Formula; Symmetry; System; Functional; Remark; Result
TaPtGa; F-43m; (100) surface; ML-DFT (r2SCAN); -; specific surface energy 2.60 J m⁻²
tetragonal WCaO4; -; interstitial F (F_i), in the growth that favours it most; ML-r2SCAN with HSE06 band edges; further charges may be stable; defect formation enthalpy with the Fermi energy at midgap 2.06 eV